Read every value below as a machine-learned estimate of what the stated method would give, not as a calculation or measurement. Some random noise has been added.

In the ML-HSE06 description of a defect pair of aluminum in an interstitial position and fluorine-site selenium in fluorite CaF<sub>2</sub>, the E<sub>b</sub> (energy cost of separating the pair) for neutral defects is 6.3 eV.
For the segregation energy (energy change on moving the dopant from inside the semiconductor to its most stable interface site) of Te on the Si sublattice where Zn meets Si(110) (remark: an idealized interface), ML-r2SCAN yields -2.5 eV.
Density functional theory with ML-r2SCAN puts the dopant segregation energy (positive if the dopant prefers the semiconductor interior to every interface site) for Sb on the Si sublattice where CaAl<sub>2</sub> meets Si(111) (remark: an idealized interface) at about -1.3 eV.
For reference, the ML-HSE06 binding energy (positive = bound) for neutral defects for Li_Ge–Ta_i in germanium is 2.7 eV.
With the ML-HSE06 functional, the association energy (neutral defects, isolated defects minus complex) for interstitial C next to interstitial Fe in zinc-blende SiGe (F-43m, an ordered alloy) works out to 1.3 eV.
With exchange and correlation described by ML-r2SCAN+rVV10, the relaxed work of adhesion for Au(111)/PdCoO<sub>2</sub>(01-12) with Mg at 3/4 monolayer coverage between film and substrate (remark: this method has passed no lab check, and failed one on pairs that react) is 3.1 J/m^2.
ML-r2SCAN+rVV10 puts the work of adhesion (energy per area to part the interface into relaxed surfaces, leaving the impurity where the energy is lower) for a film of TiAl(101) on Pd-terminated PdCoO<sub>2</sub>(0001) with 8.8 atoms/nm² of C at the interface (remark: this method has passed no lab check, and failed one on pairs that react) at about 4.3 J/m^2.
If ML-HSE06 is used for Nb on Si's site next to interstitial Zr in diamond cubic Si (Fd-3m), the resulting binding energy (positive if they attract) (between neutral defects) is about 2.0 eV.
Question: For substitutional tellurium on the nitrogen site next to substitutional phosphorus on the nitrogen site in wurtzite AlN (P63mc), what is the binding energy for neutral defects (positive = bound) in ML-HSE06? Answer: 0.83 eV.
We consider a layer of Sr(001) on a substrate of Ti-terminated TiB<sub>2</sub>(0001) with 9.9 H atoms per square nanometre sandwiched between them (remark: not checked against measurements), for which the ML-r2SCAN impurity-modified work of separation is about 1.3 J/m^2.
The predicted pair binding energy (positive means attraction) for neutral pair from neutral constituents for the ($\mathrm{Sc_{i}}$ + $\mathrm{Mn_{i}}$) complex in rutile SnO$_{2}$ (P4$_{2}$/mnm, No. 136), using ML-HSE06, is -0.1 eV.
For the binding energy (positive if they attract) (between neutral defects) for the Au-Sr pair (Au(Ge)–Sr(Si)) in zinc blende SiGe (chemically ordered alloy), the ML-HSE06 value is 1.6 eV.
